Ca₄Pt₃Ge (Pmm2, no. 25) / ML-r2SCAN / imaginary dielectric function ε2 (interband only) at 2 eV 13.0
NbSb₂ (C2/m, no. 12) / ML-r2SCAN / imaginary dielectric function ε2 (interband only) at 2 eV 19.9
CrP₂ (P3̄m1, no. 164) / ML-r2SCAN+rVV10 / imaginary dielectric function ε2 (interband only) at 2 eV 16.7
MgTiCoIr (F4̄3m, no. 216) / ML-r2SCAN / imaginary dielectric function ε2 (interband only) at 2 eV 24.3
Fe₂AuSi (Pnma, no. 62) / ML-r2SCAN / imaginary dielectric function ε2 (interband only) at 2 eV 20.0
La₂AgSi₃ (Cmcm, no. 63) / ML-r2SCAN / imaginary dielectric function ε2 (interband only) at 2 eV 17.9
Sr₄CaAg₂Sn₂ (P4̄m2, no. 115) / ML-r2SCAN / imaginary dielectric function ε2 (interband only) at 2 eV 16.9
Mn2N5 (P4/mbm) / ML-r2SCAN / imaginary dielectric function ε2 (interband only) at 2 eV 11.6
Th12In12Sb4Rh3Au9 (P1) / ML-r2SCAN / imaginary dielectric function ε2 (interband only) at 2 eV 23.8
Sc₃V₃Te₄Rh₃ (P3m1, no. 156) / ML-r2SCAN / imaginary dielectric function ε2 (interband only) at 2 eV 15.0
Pd₆Sn₂S (P6̄2m, no. 189) / ML-r2SCAN / imaginary dielectric function ε2 (interband only) at 2 eV 19.3
CuNiRh₄S₈ (F4̄3m, no. 216) / ML-r2SCAN / imaginary dielectric function ε2 (interband only) at 2 eV 13.9
Ti₃VZn₈ (P6/mmm, no. 191) / ML-r2SCAN / imaginary dielectric function ε2 (interband only) at 2 eV 19.9
K₂Cu₃Se₃ (P4/nmm, no. 129) / ML-r2SCAN+rVV10 / imaginary dielectric function ε2 (interband only) at 2 eV 0.74
CeYNi2Ge2 (P-3m1) / ML-r2SCAN / imaginary dielectric function ε2 (interband only) at 2 eV 11.6
Sr₃SnN (Pm3̄m, no. 221) / ML-r2SCAN+rVV10 / imaginary dielectric function ε2 (interband only) at 2 eV 1.54
AgZn₆Ni₈ (R3̄, no. 148) / ML-r2SCAN / imaginary dielectric function ε2 (interband only) at 2 eV 14.0
Cs4P3 (Cmcm) / ML-r2SCAN+rVV10 / imaginary dielectric function ε2 (interband only) at 2 eV 1.07
Fe₄GaAs (P6̄2m, no. 189) / ML-r2SCAN / imaginary dielectric function ε2 (interband only) at 2 eV 21.3
Ba2PdAg2 (P4/mbm) / ML-r2SCAN / imaginary dielectric function ε2 (interband only) at 2 eV 11.2
Mn6AlIn4Ni2Sn7 (Imma) / ML-r2SCAN / imaginary dielectric function ε2 (interband only) at 2 eV 23.0
ScMnSi₂ (Pmmn, no. 59) / ML-r2SCAN / imaginary dielectric function ε2 (interband only) at 2 eV 19.1
Mn₃HfSe₆ (R3̄, no. 148) / ML-r2SCAN / imaginary dielectric function ε2 (interband only) at 2 eV 6.21
Ga₃Si₃WAu₂ (P3̄1m, no. 162) / ML-r2SCAN / imaginary dielectric function ε2 (interband only) at 2 eV 24.0